Approximate values: calculated results with some random noise added.

The approximate HSE06 hybrid DFT functional places the binding energy (positive if they attract) (Li_i(+1) + O_i(0) → Li_i–O_i(+1)) for interstitial Li next to interstitial O in diamond cubic Si (Fd-3m) at about 0.73 eV.
The entry for a vacancy of C next to a vacancy of Si in 4H-SiC (P63mc) (remark: v_Si can rearrange into a lower defect) records the approximate HSE06 hybrid DFT binding energy (positive if they attract) (Fermi level at mid-gap) as 3.75 eV.
Approximate PBE0 predicts the binding energy (positive if they attract) (Hf_Y(0) + Zr_Y(0) → Hf_Y–Zr_Y(0)) for the Zr_Y-Hf_Y complex in cubic yttrium oxide to be 0.03 eV.
Density functional theory with approximate HSE06 hybrid DFT puts the binding energy (positive if they attract) (v_B(-2) + v_N(0) → v_B–v_N(-2)) for the v_N-v_B complex in hexagonal boron nitride (remark: the host may rearrange around v_B–v_N(-2); v_B can rearrange into a lower defect) at about 5.99 eV.
With the approximate HSE06 hybrid DFT functional, the binding energy (positive if they attract) (Fermi level at mid-gap) for the Sn_C-Mg_C complex in cubic diamond (carbon) works out to about 4.7 eV.
The approximate PBE0 functional places the binding energy (positive if they attract) (Ca_Ga(0) + Zn_Ga(+1) → Ca_Ga–Zn_Ga(+1)) for Ca on Ga's site next to Zn on Ga's site in β-Ga2O3 (C2/m) (remark: the host may rearrange around Ca_Ga–Zn_Ga(+1)) at 0.04 eV.
With exchange and correlation described by approximate PBE0, the binding energy (positive if they attract) (Ca_Hf(-2) + Si_Hf(-1) → Ca_Hf–Si_Hf(-3)) for the Si_Hf-Ca_Hf complex in m-hafnium oxide (remark: some electrons of Ca_Hf–Si_Hf(-3) may be the host's own) is about 0.28 eV.
Within the approximate r2SCAN meta-GGA approximation, the binding energy (positive if they attract) (Zr_Ga(+1) + v_Ga(-1) → Zr_Ga–v_Ga(0)) for the v_Ga-Zr_Ga complex in monoclinic gallium oxide (remark: Zr_Ga–v_Ga can rearrange into a lower defect; v_Ga can rearrange into a lower defect) takes the value about 0.7 eV.
Estimated binding energy (positive if they attract) (La_Zr(-1) + Mg_Hf(+1) → La_Zr–Mg_Hf(0)) for the Mg_Hf-La_Zr complex in ordered Hf0.5Zr0.5O2 (Pc, an ordered alloy) (remark: the host may rearrange around La_Zr–Mg_Hf(0); the host may rearrange around Mg_Hf(+1); a lower state of Mg_Hf(+1) may be missing) (approximate r2SCAN meta-GGA): about 1.5 eV.
The value we adopt for the approximate HSE06 hybrid DFT binding energy (positive if they attract) (Fermi level at the conduction band's bottom) of the Mg_B-C_N complex in h-boron nitride (remark: C_N–Mg_B(-2) has rearranged away from the named sites) is about 0.71 eV.
